Values estimated by a neural network for known or invented materials

With ML-DFT-r2SCAN, we obtain for Sm2TeF4 (space group R-3m) (remark: 4f levels left out) a predicted band gap of 2.3 eV. With ML-r2SCAN+rVV10 with HSE06 band edges, we obtain for H_i in K3OI (space group Pm-3m) (at the defect's most favorable μ limit) (remark: further charges may be stable) a formation energy with Fermi level in mid gap of 0.3 eV.